compound & space group & case & theory & remark & result \\
\hline
Sr$_2$TiO$_4$ (001) (K2NiF4 structure)/Fe (110) interface & - & - & ML-r²SCAN+rVV10 with HSE06 band edges & - & electron barrier 0.04 eV \\
VSe$_2$–single-layer ZrSe$_2$ interface & - & - & ML-r²SCAN+rVV10 with HSE06 band edges & this method failed a lab check & electron barrier 0.36 eV \\
Ti$_{17}$H$_{40}$N$_8$O$_{10}$ & C2 & - & ML-r²SCAN+rVV10 & - & hole mass 9.7 m_e \\
(101) CuScSnSe$_3$ surface & Pnma & - & ML-r²SCAN+rVV10 & - & ionization energy 4.66 eV \\
Sc$_2$VB$_4$N & R$\bar{3}$m & - & ML-LDA & - & bulk modulus 249 GPa \\
CuCrO$_2$ (1$\bar{1}$02)/AlN (10$\bar{1}$0) stack & - & - & ML-r²SCAN+rVV10 with HSE06 band edges & - & valence offset (film less substrate) 0.95 eV \\
Ca$_3$TeS$_2$ & P$\bar{3}$m1 & - & ML-HSE06 & - & predicted band gap 1.96 eV \\
HgZn$_2$S$_3$ & Fdd2 & Pd substitutional on Zn ($\mathrm{Pd_{Zn}}$), growth conditions giving the lowest defect formation energy & ML-r²SCAN with HSE06 band edges & further charges may be stable & formation energy with Fermi level in mid gap 1.25 eV \\
PbVO3Cl & Pnma & - & ML-HSE06 & - & static dielectric constant 29.9 \\
Zn0.0625Mg0.9375Se/In0.1875Al0.8125As0.875P0.125 on InAs0.9375P0.0625(001) & - & - & ML-HSE06 + SOC & this method failed a lab check & hole barrier from the first layer into the second -1.46 eV \\
amorphous silicon tantalum lanthanum oxynitride (Ta/(Si+Ta+La) = 0.41, La/(Si+Ta+La) = 0.17, N/(N+O) = 0.4) & - & - & an ML model of a learned potential & - & density 5.82 g/cm³ \\
amorphous 81.4ZnO·13Ga$_2$O$_3$·5.6WO$_3$ & - & - & ML-r²SCAN+rVV10 & a learned potential made the glass & Young's modulus 90 GPa \\
amorphous Fe$_{59}$Cr$_{18}$B$_{23}$ & - & - & ML-r2SCAN & a learned potential made the glass; the modulus is about 15% above a fully relaxed glass's & Young's modulus 175 GPa \\
Sc$_2$WN$_4$ & Pmma & Sc vacancy ($\mathrm{V_{Sc}}$) & ML-HSE06 & further charges may be stable & transition level above valence band (0/-1) 0.86 eV \\
AgAsSe$_3$ & Pna2$_1$ & - & ML-r2SCAN & - & shear modulus 7.4 GPa \\
Pd$_9$O$_{11}$ & P6$_3$/m & - & ML-r2SCAN & without LO-TO splitting & highest zone-center phonon 626 cm⁻¹ \\
TlO(OH) & Pmn2$_1$ & - & ML-r2SCAN & - & electronic permittivity by r2SCAN 6.30 \\
Eu$_7$Ho$_3$Ga$_4$Po$_7$ & R$\bar{3}$m & - & ML-r²SCAN+rVV10 & - & formation energy -1.21 eV per atom \\
LiOH (001)/Ba$_3$GeO (010) stack & - & - & ML-r²SCAN+rVV10 with HSE06 band edges & - & valence offset (film less substrate) -5.00 eV \\
UIBr3 & C2/m & interstitial Cl & an ML model of the study of a defect (r²SCAN+rVV10, against HSE06's band edges) & further charges may be stable & defect's formation energy in mid-gap, under the growth that favours it 1.38 eV \\
Rh2Ge & I4/mmm & (110) surface & ML-r2SCAN & - & work function 4.79 eV \\
Zn10Ge3As6O20 & P-3m1 & at 300 K & ML-r2SCAN & - & isotopically pure lattice thermal conductivity 2.36 W/(m K) \\
(010) Sr$_{12}$ScZrTi$_4$O$_7$N$_{11}$ surface & Pc & - & ML-RPBE & - & adsorption energy of CO by RPBE -1.12 eV \\
La5ErAl6O18 & P321 & - & ML-r2SCAN & 4f levels left out & predicted band gap 4.65 eV \\